Machine-learning estimates, not calculations

When Fd-3m LiGa(100) on Fm-3m NaF(100) is calculated with ML-estimated r²SCAN+rVV10 (remark: this method failed a lab check: work of separation), the work of separation (WoS) is 0.61 J/m^2.
We ran ML-estimated r²SCAN+rVV10 on I4/mmm In(110) on Fd-3m HfW2(111) and found that its work of separation (WoS) is 3.73 J/m^2.